Estimated by a model fitted to DFT

When a tetragonal Cu2ZnSnSe4(100)/cubic KMgF3(100) stack is calculated with ML-predicted r2SCAN+rVV10, the work of interfacial separation is 0.2 J/m².

When a hexagonal Sr(10-11)/cubic MgO(100) stack is calculated with ML-predicted r2SCAN+rVV10 (remark: this method failed a lab check: work of separation), the work of interfacial separation is 0.3 J/m².

When a cubic Pd3Sn(111)/cubic TbAs(100) stack is calculated with ML-predicted r2SCAN+rVV10, the work of interfacial separation is 1.8 J/m².

When a cubic Cu3NbSe4(110)/orthorhombic ZrGeTe4(010) stack is calculated with ML-predicted r2SCAN+rVV10, the work of interfacial separation is 0.3 J/m².

We ran ML-predicted r2SCAN+rVV10 on Pm-3m PdCu3(111) on P42/mnm TaO2(100) and found that its work of interfacial separation is 1.2 J/m².

When R-3m Ti5Al2C3(0001) on Fm-3m Ir(100) is calculated with ML-predicted r2SCAN+rVV10, the work of interfacial separation is 6.6 J/m².

When Pm-3m ScPt(110) on Pnnm Ti2Se(110) is calculated with ML-predicted r2SCAN+rVV10, the work of interfacial separation is 2.6 J/m².

We ran ML-predicted r2SCAN+rVV10 on a tetragonal Hf2Ge(112)/cubic ThTe(111) stack and found that its work of interfacial separation is 3 J/m².